# Machine-learning estimates for possibly hypothetical materials (not calculations)

[ML-DFT-r2SCAN] (001) ScRhAu2 surface [#139]: surface energy σ = 1.6 J/m²
[ML-DFT-HSE06] ZnIn2SnAs4 [#82]: estimated bandgap energy = 0.6 eV
[ML-DFT-r2SCAN] LiMoTe2 [#148]: m_e* = 1.2 m_e
[ML-DFT-r2SCAN] Ba2Cu3GaSi4 [Cmmm]: unscreened plasma frequency = 4.3 eV
[ML-r2SCAN+rVV10] amorphous Nb67Hf13Bi12Y8 oxide (remark: a learned potential made the glass): dens. = 5.5 g/cm^3
[an ML model of a dielectric-dependent hybrid+SOC] KNbO3/SrGeO3 on KTaO3(001) (remark: this method failed a lab check): band offset CBM(SrGeO3) − CBM(KNbO3) = -0.7 eV
[ML-r2SCAN+U] RbUCl6 [#166]: m_e* = 7 m_e
[ML-DFT-HSE06] SnGeSeS [#57], Al_Sn (remark: further charges may be stable): acceptor level (-1/0) above E_v = 0.8 eV
[ML-r2SCAN with HSE06 band edges] CuGa2 on a BAs(001) substrate (remark: this method failed a lab check): Schottky barrier Φ_n = 1.3 eV
[ML-r2SCAN+rVV10] KMo3S3 [P63/m]: shear modulus G = 24 GPa
[ML-DFT-HSE06] Rb3Li4NbWO9 [#164], V_Li (remark: further charges may be stable): acceptor level (-1/0) above E_v = 0.9 eV
[ML-DFT-r2SCAN] (100) tellurium trioxide surface [#15]: surface energy σ = 0.8 J/m²
[an ML model of the study of adsorption in HSE06+D4 (starting from r2SCAN+rVV10's structures)] (110) Ni2PtAl surface [#119]: HSE06-D4 adsorption energy of CO = -2.1 eV
[ML-DFT-r2SCAN] amorphous Al16Se66S18 (remark: a learned potential made the glass): DC dielectric constant = 8
[ML-r2SCAN+rVV10] film of Ni3N(11-21) (P6_322) on PtTe2(0001) (P-3m1) (remark: this method failed a lab check): work of separation (WoS) = 1.7 J/m²
[ML-DFT-r2SCAN] Ni4CuAl [Cmmm]: ΔE_f = -0.2 eV per atom
[ML-DFT-HSE06] BaSrCr2O8 [#148]: estimated bandgap energy = 4.5 eV
[ML-HSE06+SOC] InGaAs (In content 31.25%)/GaAs interface, pseudomorphic on GaAs(110) (remark: this method failed a lab check): band offset VBM(In0.3125Ga0.6875As) − VBM(GaAs) = 0.2 eV
[an ML model of a learned potential] amorphous Si52Ta25Ti13P10 oxide: dens. = 3.6 g/cm^3
[ML-r2SCAN with HSE06 band edges] LaTe on a Si(110) substrate, with Zn segregated at the interface (remark: this method failed a lab check): Schottky barrier Φ_n = 0.5 eV
[ML-r2SCAN+rVV10] melt-quenched amorphous Si0.73Ba0.27O0.643N0.725 (remark: a learned potential made the glass): ΔE_f = -2.1 eV per atom
[ML-r2SCAN+rVV10 with HSE06 band edges] Co(0001)/tetragonal zirconia-structured HfO2(101) interface: Schottky barrier Φ_n = 2.5 eV
[ML-r2SCAN+rVV10] melt-quenched amorphous (SnO2)0.809(WO3)0.128(Ga2O3)0.064 (remark: a learned potential made the glass): dens. = 6.5 g/cm^3
[ML-DFT-r2SCAN] HfSc6Ti2Al3Ir12 [#123]: unscreened plasma frequency = 3.9 eV
[ML-r2SCAN+rVV10] (100) Pb3SCl3Br surface [#11], from the bulk band edges: E_vac − E_VBM = 6.7 eV
[ML-r2SCAN+rVV10 with HSE06 band edges] NbTe2Cl2 [#2], V_Cl (remark: further charges may be stable): donor level (0/+1) above E_v = 0.7 eV
[ML-HSE06 on a learned potential's paths] Ca2Sn [Fm-3m], Sn migration by the interstitial mechanism, path: the easiest: E_m = 0.9 eV
[ML-r2SCAN+rVV10] Os(0001) on SiC(110) (zinc blende structure) (remark: this method failed a lab check): interfacial cleavage energy = 4.0 J/m²
[ML-r2SCAN+rVV10] Hf4NbMo12SbO48 [#157]: compression modulus = 36 GPa
[ML-r2SCAN+rVV10] film of TiO2(100) (P4_2/mnm) on Ge(111) (Fd-3m) (remark: this method failed a lab check): work of separation (WoS) = 0.9 J/m²
[ML-r2SCAN+rVV10 with HSE06 band edges] Rh(111)/LaPO4(001) interface: Schottky barrier Φ_n = 3.7 eV
[ML-HSE06+SOC] Si0.96875Ge0.03125/Ge on Ge(001) (remark: this method failed a lab check): band offset VBM(Si0.96875Ge0.03125) − VBM(Ge) = -0.5 eV